Estimated by a model fitted to DFT

Task: estimate the ML-HSE06 hybrid DFT result for a complex of an interstitial vanadium atom and an interstitial Cu atom in monoclinic HfO2 (remark: shallow levels aren't counted).
Answer: (-/2-) double acceptor level above the valence band 5.13 eV